Output of a DFT surrogate (not first-principles results)

Formula & Theory & Remark & Formation energy [eV/atom] \\
\hline
amorphous Si60Hf40 oxide & ML-r2SCAN+rVV10 & a learned potential made the glass & -3.22 \\
glassy Co$_{96}$Hf$_{4}$ (at.%) & ML-r2SCAN & a learned potential made the glass & 0.06 \\